Calculated results with some random noise added

HfO2 (Pca21), Al on Hf's site next to a vacancy of O | approximate HSE | trap level E$_t$ − E$_v$ (1+/2+) 0.59 eV
4H-CSi, vanadium on the Si site complexed with an interstitial H atom | approximate HSE | trap level E$_t$ − E$_v$ (1−/0) 2.82 eV